Estimates, from a fitted model

Columns: ML-estimated thermal conductivity [W/mK]; ML-estimated point of fusion [kelvin]; ML-estimated volume per atom [Å³]; ML-estimated heat of formation [eV/atom]
NbCoGe | 7.4, 1846, 14.1, -0.50
Mo2CdS4 | 5.7, 1621, 19.2, -0.8
Cd0.07Zn0.93Te | 5.6, 1428, 28, -0.59
Lu1.4Ho0.6O3 | 6.8, 2649, 14.3, -3.9
Zn3Si2Te6 | 2.1, 988, 29, -0.36
PdLaAs | 2.2, 1690, 22, -1.3
Li0.405Rb0.045Ag0.5InTe2 | 1.0, 973, 33, -0.50
GeC | 536, 2030, 11.9, 0.12
cubic FePRu [F-43m] | 6.0, 1582, 11.9, -0.48
Ba5PbO6 | 0.9, 1725, 21, -2.6
IrNa8O6 | 3.2, 1153, 13.2, -1.5
Cr4Te17Ir | 1.3, 1065, 28, -0.23
NbSO4 [C2/m] | 3.5, 960, 13.8, -2.1
Mg2Ge0.1C0.9 | 8, 1664, 14.5, -0.10
Ag3ZrS3.81Te0.19 | 0.45, 1143, 22, -0.75
YTe6As5 | 0.9, 854, 28, -0.37